Estimates from a network trained on simulations for known or invented materials.

Crystal; Symmetry; Functional; Modulus of rigidity [GPa]
LaMgIrSi2; I-4m2; ML-r²SCAN; 69
YZrAs; I4/mmm; ML-r²SCAN; 56
Cs2Au; P63/mmc; ML-r²SCAN; 3.60
Mg3Sc4N6; R-3m; ML-r²SCAN; 110